Calculated results with some random noise added

Within approximate hybrid DFT (HSE06), Va_Hf-Zr_Hf in m-HfO2 (remark: the host may rearrange around Zr_Hf–v_Hf(+1); a lower state of Zr_Hf–v_Hf(+1) may be missing; v_Hf(+1) can rearrange into a lower defect; the host may rearrange around v_Hf(+1); a lower state of v_Hf(+1) may be missing) is found to have an Eb (energy cost of separating the pair) for (Zr_Hf–Va_Hf)¹⁺ formed from Zr_Hf⁰ + Va_Hf¹⁺ of 0 eV. Within approximate hybrid DFT (HSE06), C_Si-Al_Si in low quartz (SiO2) is found to have an Eb (energy cost of separating the pair) for (Al_Si–C_Si)¹⁻ formed from Al_Si¹⁻ + C_Si⁰ of 0.5 eV. Within approximate hybrid DFT (HSE06), Be_Ga-B_Ga in wurtzite GaN is found to have an Eb (energy cost of separating the pair) for (B_Ga–Be_Ga)¹⁻ formed from B_Ga⁰ + Be_Ga¹⁻ of -0.04 eV. Ti_Ga-Ca_Ga in monoclinic Ga2O3 was studied in approximate hybrid DFT (HSE06), where its Eb (energy cost of separating the pair) for (Ca_Ga–Ti_Ga)¹⁺ formed from Ca_Ga⁰ + Ti_Ga¹⁺ equals 0.86 eV. Va_Zr-Va_O in ZrSiO4 (#141) was studied in approximate hybrid DFT (HSE06) (remark: the host may rearrange around v_O–v_Zr(+3); v_O–v_Zr(+3) may not be converged; the host may rearrange around v_Zr(+1); a lower state of v_Zr(+1) may be missing), where its Eb (energy cost of separating the pair) for (Va_O–Va_Zr)³⁺ formed from Va_O²⁺ + Va_Zr¹⁺ equals 1.64 eV. Va_Al-Y_Al in alpha-Al2O3 (#167) was studied in approximate hybrid DFT (HSE06) (remark: Y_Al–v_Al can rearrange into a lower defect; v_Al can rearrange into a lower defect), where its Eb (energy cost of separating the pair) for (Y_Al–Va_Al)¹⁻ formed from Y_Al⁰ + Va_Al¹⁻ equals 1.67 eV. Within approximate hybrid DFT (HSE06), Va_O-Al_Ge in alpha-quartz GeO2 is found to have an Eb (energy cost of separating the pair) for (Al_Ge–Va_O)¹⁻ formed from Al_Ge¹⁻ + Va_O⁰ of -0.24 eV.